To the reader: each result here is what a machine-learned model estimates the named functional would give, not a calculation or measurement. Some random noise has been added.

The relaxed separation energy per unit area for the Cu(111)/corundum-type In2O3(0001) junction incorporating 7.6 atoms/nm² of H (remark: not checked against measurements), according to ML-estimated r2SCAN, is 0.3 J/m2.
Note on Sc2O3 with Te substituting for O sitting right next to one H atom in an interstitial position: pairing energy (isolated neutral defects minus neutral pair, positive if bound) with ML-estimated HSE06 is 0.0 eV.
Turning to the Ag interstitial at the amorphous ErLaO3/Si(001) interface (remark: an idealized interface; a learned potential made the glass), the ML-estimated r2SCAN segregation energy (final minus initial energy as the dopant leaves the semiconductor interior for the best interface site) amounts to -1.2 eV.
Within ML-estimated HSE06, the neutral complex binding energy for Si occupying one Cd site and a single Cd vacancy on neighbouring sites in zinc-blende CdTe comes to 2.0 eV.
[ML-estimated HSE06] The pair stabilization energy (energy saved by combining two neutral defects into a neutral complex) for the B_Ge substitutional defect directly beside vanadium on the Ge sublattice in SiGe is 0.8 eV.
For a single O interstitial and one Li atom in place of a host Ge atom side by side in SiGe, ordered as zinc blende (the real alloy is random), we find the ML-estimated HSE06 binding energy (neutral pair relative to its separate neutral parts, positive if bound) to be 2.1 eV.
Our ML-estimated HSE06 estimate of the pair binding energy (neutral charge states, negative if unbound) for MgO containing C occupying one O site and an extra Li atom between lattice sites as nearest neighbours is about 4.9 eV.
System: the Al_i defect at the La2Ni3/Ge(110) interface (remark: an idealized interface); functional: ML-estimated r2SCAN; energy of segregation (dopant at the optimal interface site minus dopant in the semiconductor): -3.21 eV.
We report the ML-estimated r2SCAN relaxed film-substrate work of separation for Pb(111) on V-ended 211 MAX-type V2AlC(0001) with 1.1e15 atoms/cm² of N where the two meet (remark: not checked against measurements) as 0.9 J/m2.
The ML-estimated HSE06 value of the neutral-pair binding energy for a complex of Ni substituting for Si and a single Pt atom replacing Si at nearest-neighbour separation in silicon is 0.3 eV.
The value we adopt for the ML-estimated HSE06 neutral binding energy (referenced to the two isolated neutral defects, positive if pairing is favoured) of ZnTe (F-43m) containing C at a site normally held by Te and one Co atom in place of a host Zn atom as nearest neighbours is about 2.44 eV.
Based on ML-estimated HSE06, the pair binding strength (energy by which the neutral pair lies below its separate neutral constituents) for the nearest-neighbour configuration of Nb at an interstitial site and interstitial Zn in θ-Al2O3 is estimated at -0.1 eV.
Next is Pt at an interstitial site directly beside H on the P sublattice in GaP (F-43m), where ML-estimated HSE06 puts the neutral-pair binding energy at 3.5 eV.
Based on ML-estimated r2SCAN+rVV10, the interfacial work of separation (both surfaces relaxed, impurity retained by the one that binds it more strongly) for an overlayer of TiN(001) on rock salt-type MgO(110) with 0.62 ML of O at the buried interface (remark: this method failed a lab check: a work of adhesion's change between two substrates) is estimated at 2.1 J/m2.
Checked the ML-estimated HSE06 neutral-pair binding energy (positive when the pair is more stable than its separate neutral parts) for one Pd atom adsorbed on the sheet as a nearest neighbour of the Co adatom in monolayer WSe2 and got 1.40 eV.
Here the relaxed separation energy per unit area for Ag(001) on SrO(001) (rock salt structure) with Mn at a dose of 1.4e15 cm^-2 trapped beneath the film (remark: not checked against measurements) is given by ML-estimated r2SCAN as 1.9 J/m².
The binding energy (cost of moving the two defects far apart, all species neutral) that ML-estimated HSE06 assigns to an interstitial Na atom adjacent to B at a site normally held by Si in SiGe is 1.3 eV.
